{"compound": "GaAs0.3125Sb0.6875/In0.4375Al0.5625As0.1875Sb0.8125 heterojunction (substrate: InAs(001))", "method": "ML-HSE06 with spin–orbit coupling", "remark": "this method failed a lab check", "electron barrier from the first layer into the second [eV]": 0.6}
{"compound": "Al0.375Ga0.625As/In0.6875Al0.25Ga0.0625As heterojunction (substrate: InP(001))", "method": "ML-HSE06 with spin–orbit coupling", "remark": "this method failed a lab check", "electron barrier from the first layer into the second [eV]": -0.4}
{"compound": "In0.375Ga0.625As0.9375Sb0.0625/Al0.25In0.75As0.375P0.625 on Al0.4375Ga0.5625As(110)", "method": "ML-HSE06 with spin–orbit coupling", "remark": "this method failed a lab check", "electron barrier from the first layer into the second [eV]": 0.3}
{"compound": "In0.375Al0.625As0.125P0.875/In0.25Al0.75As0.9375P0.0625 heterojunction (substrate: Ge(110))", "method": "ML-HSE06 with spin–orbit coupling", "remark": "this method failed a lab check", "electron barrier from the first layer into the second [eV]": 0.0}
{"compound": "In0.8125Ga0.1875As0.8125P0.1875/In0.9375Al0.0625P heterojunction (substrate: InP(001))", "method": "ML-HSE06 with spin–orbit coupling", "remark": "this method failed a lab check", "electron barrier from the first layer into the second [eV]": 0.4}
{"compound": "GaAs0.8125Sb0.1875/In0.875Al0.125P on GaAs(110)", "method": "ML-HSE06 with spin–orbit coupling", "remark": "this method failed a lab check", "electron barrier from the first layer into the second [eV]": 0.0}
{"compound": "In0.1875Ga0.8125P0.5Sb0.5/Ge heterojunction (substrate: GaAs(001))", "method": "ML-HSE06 with spin–orbit coupling", "remark": "this method failed a lab check", "electron barrier from the first layer into the second [eV]": -0.2}
{"compound": "In0.5Al0.5As/Al0.4375Ga0.5625As0.25Sb0.75 heterojunction (substrate: ZnS0.25Te0.75(110))", "method": "ML-HSE06 with spin–orbit coupling", "remark": "this method failed a lab check", "electron barrier from the first layer into the second [eV]": 0.5}
{"compound": "GaSb/AlAs0.4375Sb0.5625 heterojunction (substrate: InAs(001))", "method": "ML-HSE06 with spin–orbit coupling", "remark": "this method failed a lab check", "electron barrier from the first layer into the second [eV]": 0.1}
{"compound": "Al0.3125Ga0.6875As/In0.625Ga0.375P heterojunction (substrate: Ge(110))", "method": "ML-HSE06 with spin–orbit coupling", "remark": "this method failed a lab check", "electron barrier from the first layer into the second [eV]": -0.2}
{"compound": "MgSe0.75Te0.25/In0.9375Al0.0625As0.625P0.375 heterojunction (substrate: InAs(001))", "method": "ML-HSE06 with spin–orbit coupling", "remark": "this method failed a lab check", "electron barrier from the first layer into the second [eV]": -1.1}
{"compound": "In0.625Al0.375Sb/GaSb on GaSb(001)", "method": "ML-HSE06 with spin–orbit coupling", "remark": "this method failed a lab check", "electron barrier from the first layer into the second [eV]": -0.3}
{"compound": "In0.1875Al0.8125As0.0625P0.9375/In0.5625Al0.375Ga0.0625P heterojunction (substrate: GaAs(001))", "method": "ML-HSE06 with spin–orbit coupling", "remark": "this method failed a lab check", "electron barrier from the first layer into the second [eV]": 0.4}
{"compound": "Ga0.9375Al0.0625As0.9375P0.0625/InAs heterojunction (substrate: GaSb(001))", "method": "ML-HSE06 with spin–orbit coupling", "remark": "this method failed a lab check", "electron barrier from the first layer into the second [eV]": -0.3}
{"compound": "GaAs0.4375P0.5625/GaAs heterojunction (substrate: GaAs(110))", "method": "ML-HSE06 with spin–orbit coupling", "remark": "this method failed a lab check", "electron barrier from the first layer into the second [eV]": -0.2}
{"compound": "Si0.625Ge0.375/Si0.84375Ge0.15625 on Si0.75Ge0.25(001)", "method": "ML-HSE06 with spin–orbit coupling", "remark": "this method failed a lab check", "electron barrier from the first layer into the second [eV]": -0.1}
{"compound": "In0.125Ga0.875As0.0625P0.9375/GaAs0.3125Sb0.6875 heterojunction (substrate: InP(001))", "method": "ML-HSE06 with spin–orbit coupling", "remark": "this method failed a lab check", "electron barrier from the first layer into the second [eV]": 0.2}
{"compound": "Al0.5625Ga0.4375Sb/In0.4375Ga0.5625Sb heterojunction (substrate: AlSb(001))", "method": "ML-HSE06 with spin–orbit coupling", "remark": "this method failed a lab check", "electron barrier from the first layer into the second [eV]": -0.6}
{"compound": "AlAs0.8125Sb0.1875/Hg0.3125Cd0.6875S heterojunction (substrate: Zn0.75Cd0.25Se(001))", "method": "ML-HSE06 with spin–orbit coupling", "remark": "this method failed a lab check", "electron barrier from the first layer into the second [eV]": -1.1}
{"compound": "In0.5Al0.5As0.9375P0.0625/InAs0.0625P0.9375 heterojunction (substrate: ZnTe(110))", "method": "ML-HSE06 with spin–orbit coupling", "remark": "this method failed a lab check", "electron barrier from the first layer into the second [eV]": -0.2}
{"compound": "In0.0625Al0.8125Ga0.125As0.9375Sb0.0625/GaAs heterojunction (substrate: GaAs(110))", "method": "ML-HSE06 with spin–orbit coupling", "remark": "this method failed a lab check", "electron barrier from the first layer into the second [eV]": -0.1}
{"compound": "In0.375Ga0.625As0.8125P0.1875/Al0.5625Ga0.4375As heterojunction (substrate: GaAs0.875P0.125(001))", "method": "ML-HSE06 with spin–orbit coupling", "remark": "this method failed a lab check", "electron barrier from the first layer into the second [eV]": 0.5}
{"compound": "InP0.9375Sb0.0625/MgS0.25Se0.75 heterojunction (substrate: ZnTe(001))", "method": "ML-HSE06 with spin–orbit coupling", "remark": "this method failed a lab check", "electron barrier from the first layer into the second [eV]": 1.0}
{"compound": "ZnS0.1875Se0.8125/Ge heterojunction (substrate: Si0.25Ge0.75(001))", "method": "ML-HSE06 with spin–orbit coupling", "remark": "this method failed a lab check", "electron barrier from the first layer into the second [eV]": 0.0}